Surrogate-model predictions

cubic AuZn(110) on top of orthorhombic CaSO4(100) by estimated r2SCAN+rVV10 (remark: this method failed a lab check: work of separation) => work of separation 0.4 J/m²